Estimated by a model fitted to DFT

ML-predicted r2SCAN+rVV10 predicts that P4/mmm CoPt (101) grown on R-3m MgB9N (10-11) (remark: this method failed a lab check: work of separation) has a work of separation of 3.59 J/m².
ML-predicted r2SCAN+rVV10 predicts that Pm-3m CuAu3 (110) grown on R3m NiS (11-20) has a work of separation of 1.59 J/m².
ML-predicted r2SCAN+rVV10 gives Pm-3m YPt3 (111) grown on Pm-3m BaSnO3 (100) (remark: this method failed a lab check: work of separation) a work of separation of 2.12 J/m².
ML-predicted r2SCAN+rVV10 predicts that P4/mmm CuAu (110) grown on Pm-3m LaPd3 (111) has a work of separation of 2.68 J/m².
ML-predicted r2SCAN+rVV10 gives Fm-3m InTe (111) grown on I4/mmm NbPd3 (112) a work of separation of 2.13 J/m².
ML-predicted r2SCAN+rVV10 gives Pm-3m YPt3 (111) grown on R-3m B6P (0001) (remark: this method failed a lab check: work of separation) a work of separation of 4.01 J/m².
ML-predicted r2SCAN+rVV10 predicts that Fm-3m Ir2P (110) grown on Im-3m Ta (111) has a work of separation of 5.6 J/m².
ML-predicted r2SCAN+rVV10 predicts that Fm-3m Co2MnAl (110) grown on Pm-3m Ti3AlN (110) has a work of separation of 4.35 J/m².
ML-predicted r2SCAN+rVV10 gives P42/mnm MgF2 (100) grown on P212121 BeO2H2 (001) a work of separation of 1.06 J/m².
ML-predicted r2SCAN+rVV10 predicts that Im-3m V (110) grown on F-43m ZnS (110) (remark: this method failed a lab check: work of separation) has a work of separation of 2.58 J/m².
ML-predicted r2SCAN+rVV10 predicts that TiAl (101)/V2O5 (001) (remark: this method failed a lab check: a work of adhesion's change between two substrates) has a work of separation of 3.06 J/m².
ML-predicted r2SCAN+rVV10 predicts that P63/mmc AlTi4N3(0001) on R-3c Cr2O3(01-12) (remark: this method failed a lab check: work of separation) has a work of separation of 4.54 J/m².
ML-predicted r2SCAN+rVV10 gives Pm-3m Ni3Ge (100) grown on Pnma Co2Si (001) a work of separation of 4.5 J/m².
ML-predicted r2SCAN+rVV10 predicts that Fm-3m Co2MnSn (111) grown on C2/m AlNbO4 (001) (remark: this method failed a lab check: work of separation) has a work of separation of 1.21 J/m².
ML-predicted r2SCAN+rVV10 gives Fm-3m LaTe (100) grown on P4/mmm FeNi (100) a work of separation of 2.01 J/m².
ML-predicted r2SCAN+rVV10 gives P63/mmc InGaO3 (0001) grown on Fm-3m Tl2PtCl6 (111) a work of separation of 0.34 J/m².
ML-predicted r2SCAN+rVV10 gives Fm-3m Li2Te(110) on P42/mnm SnO2(110) a work of separation of 0.9 J/m².
ML-predicted r2SCAN+rVV10 predicts that Pm-3n Mo3Ga (100) grown on Fm-3m HoS (100) has a work of separation of 2.11 J/m².
ML-predicted r2SCAN+rVV10 predicts that P21/c MoO2(100) on Fm-3m Co(110) has a work of separation of 2.09 J/m².
ML-predicted r2SCAN+rVV10 predicts that P4/mmm CoPt (101) grown on P6/mmm VB2 (10-12) has a work of separation of 3.96 J/m².
ML-predicted r2SCAN+rVV10 predicts that Pm-3m HoRh(110) on Fmmm Rb2P3(001) (remark: this method failed a lab check: work of separation) has a work of separation of 0.8 J/m².
ML-predicted r2SCAN+rVV10 gives I4/m Zr5Te4 (100) grown on P42/mnm SnO2 (100) (remark: this method failed a lab check: work of separation) a work of separation of 1.39 J/m².
ML-predicted r2SCAN+rVV10 predicts that P42/mnm NiF2 (110) grown on Ibam Ba2ZnBi2 (110) has a work of separation of 0.78 J/m².
ML-predicted r2SCAN+rVV10 predicts that Cd (0001)/Ta-terminated tungsten carbide-structured TaN (10−12) (remark: this method has passed no lab check, and failed one on pairs that react) has a work of separation of 2.72 J/m².